# Surrogate-model predictions for real and hypothetical materials (not first-principles results)

## La0.6Ta0.4O1.9 on top of 4H-SiC
ML-r2SCAN with hybrid band edges results
remark: a learned potential made the glass; this method failed a lab check
electron barrier: 0.41 eV

## tetragonal NiCd (P4/mmm, No. 123)
ML-PBEsol with spin–orbit coupling results
phonon-limited resistivity at 300 K: 5.1 μΩ cm

## monoclinic Be2ZnS3 (Cc, No. 9)
ML-r2SCAN and r2SCAN+rVV10 results
electronic permittivity: 5.16

## orthorhombic Mo2MnC3 (Immm, No. 71)
ML-DFT (r2SCAN) results
shear modulus: 180 GPa

## monoclinic CsSmV4O12 (C2/c, No. 15), at T = 300 K
ML-DFT (r2SCAN) results
isotopically pure lattice thermal conductivity: 1.07 W/(m K)

## ZnO(10-10)–PdSb interface
ML-r2SCAN with HSE06 band edges results
remark: this method failed a lab check
electron barrier: 0.17 eV

## Tl3Hf in contact with SiO2
ML-DFT (r2SCAN) results
remark: a learned potential made the glass
unrelaxed work of separation: 0.17 J/m²

## hexagonal Mg2Zr3N5 (P63/mmc, No. 194), neutral zirconium vacancy, Zr-rich limit
ML-DFT (r2SCAN) results
formation energy: 3.89 eV